Estimates, from a fitted model

- CrAgTe2: ML-estimated total thermal conductivity ~ 0.0058 W/(cm K)